Compound, Functional, Unrelaxed work of adhesion [J m⁻²]
1L antimonene supported on Pb(110), ML-r²SCAN+rVV10, 0.4
1L α-In2Se3 (octahedral In down) supported on Zn(0001), ML-r²SCAN+rVV10, 0.5